Learned estimates of DFT results for possibly hypothetical materials (not first-principles results):

| compound | space group | theory | estimated band gap [eV] |
|---|---|---|---|
| La4Zn3O4TeSe2S2 | I-4m2 | ML-HSEsol | 2.41 |
| CrB6O12 | P6_3mc | ML-DD-RSH-CAM | 4.50 |
| CaGaSN | Pca2_1 | ML-HSE06 | 3.52 |
| Ag2Ga2Te3Se | C2 | ML-HSE06 | 1.28 |